Machine-learning estimates, not calculations

compound & method & remark & ideal work of separation [J/m^2] \\
\hline
I4/mcm titanium diantimonide (112)/Pnnm iron diselenide (001) junction & ML-estimated r2SCAN+rVV10 & this method failed a lab check: work of separation & 1.99 \\
Pb(111) on CaF2(111) (fluorite structure) & ML-estimated r2SCAN+rVV10 & this method failed a lab check: a work of adhesion's change between two substrates & 0.27 \\
Cmcm hafnium disilicide (021)/Pnma zirconium monogermanide (001) junction & ML-estimated r2SCAN+rVV10 & - & 2.2 \\
I4/mcm Hf2Ge(101)/P-3m1 titanium ditelluride (0001) junction & ML-estimated r2SCAN+rVV10 & - & 1.17 \\
P63/mmc titanium silicon carbide (0001)/P-3m1 hafnium ditelluride (0001) junction & ML-estimated r2SCAN+rVV10 & - & 1.93 \\
Pm-3n niobium-germanium(111)/Fm-3m cobalt(110) junction & ML-estimated r2SCAN+rVV10 & - & 4.44 \\
P63/mcm Zr5Al3C(0001)/P63/mmc Zr2InN(0001) junction & ML-estimated r2SCAN+rVV10 & - & 3.49 \\
P63/mmc V2GaC(0001) on Pm-3n Mo3Ga(100) & ML-estimated r2SCAN+rVV10 & - & 5.16 \\
I4/m Ti4O5(100)/Fm-3m calcium sulfide (100) junction & ML-estimated r2SCAN+rVV10 & this method failed a lab check: work of separation & 0.99 \\
P-3m1 Co2AlSi2(01-11)/I4/mcm dicobalt boride (211) junction & ML-estimated r2SCAN+rVV10 & - & 3.84 \\
Fm-3m TaC(100) on P-3m1 Ge2Sb2Te5(0001) & ML-estimated r2SCAN+rVV10 & this method failed a lab check: work of separation & 0.7 \\
P63/mmc zirconium(10-11)/P42/mnm zinc fluoride (100) junction & ML-estimated r2SCAN+rVV10 & this method failed a lab check: work of separation & 3.24 \\
interface between rhodium(111) and tungsten dioxide (100) (tugarinovite type) & ML-estimated r2SCAN+rVV10 & this method has passed no lab check, and failed one on pairs that react & 2.23 \\
P63/mmc zirconium(0001)/P42/mnm manganese dioxide (110) junction & ML-estimated r2SCAN+rVV10 & this method failed a lab check: work of separation & 4.59 \\
Fd-3m Pd13Te3(100) on F-43m TmNiSb(100) & ML-estimated r2SCAN+rVV10 & this method failed a lab check: work of separation & 2.8 \\
R-3m cesium oxide (0001)/P42/nmc hafnium oxide (101) junction & ML-estimated r2SCAN+rVV10 & - & 0.45 \\
P4/mcc tantalum tetratelluride (100)/Pm-3m TiTc(100) junction & ML-estimated r2SCAN+rVV10 & - & 2.57 \\
Immm V3B4(001)/Fm-3m lanthanum monoselenide (100) junction & ML-estimated r2SCAN+rVV10 & - & 2.08 \\
P6/mmm yttrium diboride (11-20)/P63/mmc cobalt(10-10) junction & ML-estimated r2SCAN+rVV10 & - & 3.47 \\
Pm-3n Mo3Ge(100)/Pm-3m SrTl(111) junction & ML-estimated r2SCAN+rVV10 & - & 2.11 \\
R-3m gallium germanium telluride (0001)/I4/mmm praseodymium oxytelluride (101) junction & ML-estimated r2SCAN+rVV10 & - & 0.32 \\
I41/a CaZnF4(001)/Pna21 zinc germanium nitride (010) junction & ML-estimated r2SCAN+rVV10 & - & 1.97 \\
interface between lanthanum(001) and lanthanum indate (010) (orthorhombic perovskite type) & ML-estimated r2SCAN+rVV10 & this method failed a lab check: a work of adhesion's change between two substrates & 3.94 \\
R-3m B(10-11) on Cmcm CsCuO(110) & ML-estimated r2SCAN+rVV10 & - & 0.54 \\